Zn12AgIn3 [P4/mmm]; ML-r2SCAN; plasmonic figure of merit −ε′/ε″ at 633 nm: 2.7
Mg2Ag7GaSb2 [Cmmm]; ML-r2SCAN; plasmonic figure of merit −ε′/ε″ at 633 nm: 0.3